Sb37Se11Te52 glass was studied in ML-r²SCAN+D3 (remark: a learned potential made the glass), where its estimated Eg excluding tail states equals 1.02 eV. Si0.69La0.25Sr0.06O1.253N0.374 glass was studied in ML-DFT-HSE06 (remark: a learned potential made the glass), where its estimated band gap (tail states included) equals 4.56 eV. Within ML-DFT-r2SCAN, 77SiO2–23MgO glass (mol%) (remark: a learned potential made the glass) is found to have an estimated band gap (tail states included) of 4.49 eV. Within ML-DFT-HSE06, Ge17As39Se44 glass (remark: a learned potential made the glass) is found to have an estimated Eg excluding tail states of 2.00 eV.